Machine-learning estimates, not calculations

surrogate HSE06 run on wurtzite GaN, Br on N's site next to In on Ga's site finished: charge-conserving binding energy for Br_N(0) + In_Ga(0) → Br_N–In_Ga(0) = 0.14 eV
ML-predicted HSE06 run on zinc-blende InP (space group F-43m), Nb_In-S_P pair (remark: shallow levels aren't counted) finished: ε(+3/+2) referenced to the valence band edge = 0.13 eV
estimated r2SCAN run on MoS2 (space group P63/mmc), I migration by the interstitial mechanism, bulk 2H, charge +1 finished: diffusion barrier = 0.66 eV
ML-predicted HSE06 run on α-quartz SiO2, 1NN complex of Ba on the Si sublattice with the H interstitial finished: binding energy (positive if they attract) (Ba_Si(0) + H_i(+1) → Ba_Si–H_i(+1)) = 2.24 eV